Estimated by a model fitted to DFT

Mobile interstitial Bi in charge state +5 in Sc2O3 (bixbyite) was studied in ML-HSE06, where its hopping barrier for long-range diffusion equals 2.43 eV. Within ML-r2SCAN, Ti_int in the +4 charge state in 4H-SiC is found to have an energy barrier for diffusion (excluding formation) of 2.43 eV. Within ML-estimated r2SCAN, interstitially diffusing Hf, q = +4 in Si3N4 (β-phase) is found to have a rate-limiting migration barrier of 0.78 eV. Within estimated r2SCAN, Co_int [+3] in InGaZnO4 (P2/m) (ordered crystalline) is found to have a migration energy of 1.1 eV. Within surrogate HSE06, Sr_int, q = +2 in GaSb (zinc-blende) is found to have a kinetic barrier to long-range diffusion of 1.42 eV. Within ML-r2SCAN, Fe atom at an interstitial site in the +1 charge state in SnO (P4/nmm) (tetragonal) is found to have a migration enthalpy of 0.56 eV. Within ML-estimated r2SCAN, Cr(i) in the 0 charge state in Si (Fd-3m) (diamond-cubic) is found to have an energy barrier for diffusion (excluding formation) of 0.98 eV. Within estimated r2SCAN, Sn_Zr with a neighbouring V_Zr with charge -4 in ZrO2 (tetragonal) is found to have a migration barrier of 2.99 eV. Within ML-estimated r2SCAN, the Se_O-V_O pair with charge -2 in HfO2 (Pca21) (polar orthorhombic) is found to have a kinetic barrier to long-range diffusion of 3.38 eV. Interstitial chlorine diffusion in LaAlO3 (R-3c) (rhombohedral, charge +3) was studied in ML-predicted HSE06, where its migration barrier equals 2.24 eV. Interstitial vanadium diffusion in rhombohedral lithium metatantalate (R3c) (5+ charge state) was studied in surrogate r2SCAN, where its migration barrier equals 3.06 eV. Within estimated HSE06, Pt on interstitial sites carrying total charge 0 in ZnSe (F-43m) (zinc-blende) is found to have a migration barrier of 0.7 eV. As migration by the vacancy mechanism in CaF2 (Fm-3m) (fluorite-type, on Ca's site, paired with a vacancy of Ca, charge -1) was studied in ML-predicted r2SCAN, where its rate-limiting migration barrier equals 1.87 eV. Sn on interstitial sites with charge +4 in Y3Al5O12 (garnet) was studied in ML-estimated HSE06, where its energy barrier for diffusion (excluding formation) equals 1.62 eV. Interstitial Pt atoms in the +1 charge state in Si2N2O (orthorhombic) was studied in estimated r2SCAN, where its rate-limiting migration barrier equals 0.7 eV. Diffusing F interstitials [-1] in zinc-blende ZnS was studied in ML-predicted r2SCAN, where its migration enthalpy equals 1.2 eV. Within surrogate HSE06, As(i) with charge +3 in zinc-blende GaP is found to have a migration barrier of 1.56 eV. Within estimated r2SCAN, Co_i with charge +1 in ZnTe (zinc-blende) is found to have a hopping barrier for long-range diffusion of 0.49 eV. Within ML-r2SCAN, Ta atom at an interstitial site in charge state 0 in zinc-blende AlAs is found to have a migration barrier of 1.9 eV.